AlAsP (12.5% P)/GaAsP (37.5% P) interface, coherently strained to (110)-oriented GaAs; ML-HSE06+SOC (remark: this method failed a lab check); band offset CBM(GaAs0.625P0.375) − CBM(AlAs0.875P0.125): 0.07 eV
InAlAs (12.5% In)/InAlAs (37.5% In) interface, coherently strained to (110)-oriented Cd0.625Mg0.375S; ML-HSE06+SOC (remark: this method failed a lab check); band offset CBM(In0.375Al0.625As) − CBM(In0.125Al0.875As): -0.04 eV
InGaAs (31.25% In)/AlP interface, coherently strained to (110)-oriented GaP; ML-HSE06+SOC (remark: this method failed a lab check); band offset CBM(AlP) − CBM(In0.3125Ga0.6875As): 0.04 eV
CdTe/In0.125Al0.1875Ga0.6875Sb interface, coherently strained to (001)-oriented CdTe; ML-HSE06+SOC (remark: this method failed a lab check); band offset CBM(In0.125Al0.1875Ga0.6875Sb) − CBM(CdTe): -0.26 eV
In0.625Ga0.375As0.125P0.875/AlGaP (93.75% Al) interface, coherently strained to (001)-oriented GaAs; ML-HSE06+SOC (remark: this method failed a lab check); band offset CBM(Al0.9375Ga0.0625P) − CBM(In0.625Ga0.375As0.125P0.875): -0.23 eV
AlGaAs (18.75% Al)/InAlP (62.5% In) interface, coherently strained to (001)-oriented InP; ML-HSE06+SOC (remark: this method failed a lab check); band offset CBM(In0.625Al0.375P) − CBM(Al0.1875Ga0.8125As): 0.42 eV
InGaAs (43.75% In)/GaSb interface, coherently strained to (110)-oriented InP; ML-HSE06+SOC (remark: this method failed a lab check); band offset CBM(GaSb) − CBM(In0.4375Ga0.5625As): 0.73 eV
InGaP (50% In)/InAlAs (12.5% In) interface, coherently strained to (001)-oriented GaAs; ML-HSE06+SOC (remark: this method failed a lab check); band offset CBM(In0.125Al0.875As) − CBM(In0.5Ga0.5P): 0.00 eV
AlAsP (25% P)/In0.625Al0.3125Ga0.0625As0.1875P0.8125 interface, coherently strained to (001)-oriented GaAs; ML-HSE06+SOC (remark: this method failed a lab check); band offset CBM(In0.625Al0.3125Ga0.0625As0.1875P0.8125) − CBM(AlAs0.75P0.25): 0.20 eV
InAs0.25P0.75/AlAs0.4375Sb0.5625 on In0.25Al0.75Sb(001); ML-HSE06+SOC (remark: this method failed a lab check); band offset CBM(AlAs0.4375Sb0.5625) − CBM(InAs0.25P0.75): 0.74 eV
SiGe (71.875% Ge)/SiGe (56.25% Ge) interface, coherently strained to (001)-oriented Ge; ML-HSE06+SOC (remark: this method failed a lab check); band offset CBM(Si0.4375Ge0.5625) − CBM(Si0.28125Ge0.71875): -0.17 eV
InGaAs (12.5% In)/In0.5Al0.5As0.0625P0.9375 interface, coherently strained to (001)-oriented GaAs; ML-HSE06+SOC (remark: this method failed a lab check); band offset CBM(In0.5Al0.5As0.0625P0.9375) − CBM(In0.125Ga0.875As): 0.32 eV